VCrAsO₆ in P4₂nm | ML-PBEsol+U (remark: without LO-TO splitting) | highest optical phonon frequency at Γ: 798 cm^-1